# Approximate values from a learned model for known or invented materials

WMoSe4 (space group Cmm2), Ni on W's site, in the growth that favours it most
functional: ML-r²SCAN+rVV10 with HSE06 band edges
remark: further charges may be stable
E_form (E_F at midgap): 2.2 eV

hafnium(IV) oxide (HfO2) (space group P-3m1, No. 164), O self-interstitial, growth conditions most conducive to defect formation
functional: ML-r²SCAN+rVV10 with HSE06 band edges
remark: further charges may be stable
E_form (E_F at midgap): 1.5 eV

PtGeSeS2 (space group C2/m, No. 12), substitutional B impurity at the S site, growth conditions most conducive to defect formation
functional: ML-r²SCAN with HSE06 band edges
remark: further charges may be stable
E_form (E_F at midgap): 3.2 eV

Cu2Al2Te3Se (space group Pmn2_1, No. 31), H in an interstitial position
functional: an ML model of the study of a defect (r²SCAN+rVV10, against HSE06's band edges)
remark: further charges may be stable
defect formation energy at mid-gap under the most favorable growth conditions: 1.2 eV

gallium mononitride (GaN) (space group F-43m, No. 216), substitutional Fe impurity at the Ga site, growth conditions most conducive to defect formation
functional: ML-r²SCAN with HSE06 band edges
remark: further charges may be stable
E_form (E_F at midgap): 1.4 eV

CaZnAsF (space group P4/nmm, No. 129), substitutional La impurity at the Ca site, growth conditions most conducive to defect formation
functional: ML-r²SCAN with HSE06 band edges
remark: further charges may be stable
E_form (E_F at midgap): 0.3 eV

lithium antimony hexafluoride (LiSbF6) (space group R-3, No. 148), substitutional W impurity at the Sb site, growth conditions most conducive to defect formation
functional: ML-r²SCAN with HSE06 band edges
remark: further charges may be stable
E_form (E_F at midgap): -0.5 eV

Sr3CdPoB2O6 (space group Cmcm), Sr on Cd's site, in the growth that favours it most
functional: ML-r²SCAN with HSE06 band edges
remark: further charges may be stable
E_form (E_F at midgap): 1.0 eV

CaHf2Cd2Ge7O21 (space group P-4b2, No. 117), Ge vacancy, growth conditions most conducive to defect formation
functional: ML-r²SCAN with HSE06 band edges
remark: further charges may be stable
E_form (E_F at midgap): 5.4 eV

Ca2Ti7O16 (space group P-4b2, No. 117), Ti vacancy
functional: an ML model of the study of a defect (r²SCAN, against HSE06's band edges)
remark: further charges may be stable
defect formation energy at mid-gap under the most favorable growth conditions: 3.8 eV

Cs2BaPa2O7 (space group I4/mmm, No. 139), substitutional Y impurity at the Pa site
functional: an ML model of the study of a defect (r²SCAN, against HSE06's band edges, with one trapped carrier's self-interaction removed)
remark: further charges may be stable
defect formation energy at mid-gap under the most favorable growth conditions: -0.2 eV

CsLi2AsS4 (space group Pmn2_1, No. 31), Cs antisite on the Li site, growth conditions most conducive to defect formation
functional: ML-r²SCAN with HSE06 band edges
remark: further charges may be stable
E_form (E_F at midgap): 1.3 eV